These calculated values have been blurred a little, so none is exact

| formula | space group | system | method | remark | result |
|---|---|---|---|---|---|
| monoclinic HfO2 | P21/c | Si on Hf's site next to Ta on Hf's site | approximate HSE06 | - | binding energy (positive if they attract) (Si_Hf(0) + Ta_Hf(+1) → Si_Hf–Ta_Hf(+1)) 0.49 eV |
| α-Al2O3 | R-3c | pair made of substitutional C on the O site and interstitial Cu | approximate HSE06 | C_O–Cu_i(+8) may not be converged; C_O–Cu_i(+7) may not be converged; the host may rearrange around C_O–Cu_i(+7); a level of C_O–Cu_i may be missing | transition level above valence band (+8/+7) 0.09 eV |